Au6SnBi (Pmm2) by ML-DFT (r2SCAN) -> dielectric loss factor ε″ at 633 nm wavelength 23
La4GaNBa2 (P4/mmm) by ML-r2SCAN+rVV10 -> dielectric loss factor ε″ at 633 nm wavelength 16
Mg15MnSb7 (F-43m) by ML-DFT (r2SCAN) -> dielectric loss factor ε″ at 633 nm wavelength 9
ZnMg2Au2Ag2 (R-3m) by ML-DFT (r2SCAN) -> dielectric loss factor ε″ at 633 nm wavelength 9
Al₂AuHf₂ (C2/m) by ML-DFT (r2SCAN) -> dielectric loss factor ε″ at 633 nm wavelength 18
Ge₃Li₈Mg₃RhSr (P1) by ML-DFT (r2SCAN) -> dielectric loss factor ε″ at 633 nm wavelength 14
SrCaY2Se4 (P2/m) by ML-r2SCAN+rVV10 -> dielectric loss factor ε″ at 633 nm wavelength 2
ScPdAuMg (Cm) by ML-DFT (r2SCAN) -> dielectric loss factor ε″ at 633 nm wavelength 9
GaIn₄N₃Si₈ (P3̄m1) by ML-DFT (r2SCAN) -> dielectric loss factor ε″ at 633 nm wavelength 10
AlGa₂Y₂ (R3m) by ML-DFT (r2SCAN) -> dielectric loss factor ε″ at 633 nm wavelength 18
AsC₂Ta₃ (P6₃/mmc) by ML-DFT (r2SCAN) -> dielectric loss factor ε″ at 633 nm wavelength 30
Au₃Sr₃Zn₈ (Immm) by ML-DFT (r2SCAN) -> dielectric loss factor ε″ at 633 nm wavelength 15
Y3Hf3Zr9In6HgC8 (P3m1) by ML-DFT (r2SCAN) -> dielectric loss factor ε″ at 633 nm wavelength 16
K₉Li₃O₄Rb₂ (Ibam) by ML-r2SCAN+rVV10 -> dielectric loss factor ε″ at 633 nm wavelength 1
Cu₆Ge (R3̄m) by ML-DFT (r2SCAN) -> dielectric loss factor ε″ at 633 nm wavelength 9
PtSc₄W (P4/mmm) by ML-DFT (r2SCAN) -> dielectric loss factor ε″ at 633 nm wavelength 17
Ag₄SbTe (P4/mmm) by ML-DFT (r2SCAN) -> dielectric loss factor ε″ at 633 nm wavelength 11
HfMoCu (P4/nmm) by ML-DFT (r2SCAN) -> dielectric loss factor ε″ at 633 nm wavelength 27
Y2OS (R3m) by ML-DFT (r2SCAN) -> dielectric loss factor ε″ at 633 nm wavelength 10
Hf₂Sb₉Th₄ (P3₁21) by ML-r2SCAN+rVV10 -> dielectric loss factor ε″ at 633 nm wavelength 21
Ag₂InLa₈ (C2/m) by ML-DFT (r2SCAN) -> dielectric loss factor ε″ at 633 nm wavelength 22
AgPd₂Pt (P4/mmm) by ML-DFT (r2SCAN) -> dielectric loss factor ε″ at 633 nm wavelength 18
MgCaRhSi (R3m) by ML-r2SCAN+rVV10 -> dielectric loss factor ε″ at 633 nm wavelength 8
Zn4AgGa5 (P4/mmm) by ML-DFT (r2SCAN) -> dielectric loss factor ε″ at 633 nm wavelength 25
Ca2Mn3AuGa4 (P-4m2) by ML-DFT (r2SCAN) -> dielectric loss factor ε″ at 633 nm wavelength 18
Y3InAl (P4/mnc) by ML-DFT (r2SCAN) -> dielectric loss factor ε″ at 633 nm wavelength 15
Hf4InSnC (Cmcm) by ML-DFT (r2SCAN) -> dielectric loss factor ε″ at 633 nm wavelength 18
Zr4AlTe5 (C2/m) by ML-DFT (r2SCAN) -> dielectric loss factor ε″ at 633 nm wavelength 13
LaMg₈Y₃ (R3m) by ML-DFT (r2SCAN) -> dielectric loss factor ε″ at 633 nm wavelength 12
NiRh₂Zn (P4/mmm) by ML-DFT (r2SCAN) -> dielectric loss factor ε″ at 633 nm wavelength 25
Al₆Ni₃Rh₅ScSi₂Sr₄ (Amm2) by ML-DFT (r2SCAN) -> dielectric loss factor ε″ at 633 nm wavelength 15
AuInYb (P6̄2m) by ML-DFT (r2SCAN) -> dielectric loss factor ε″ at 633 nm wavelength 18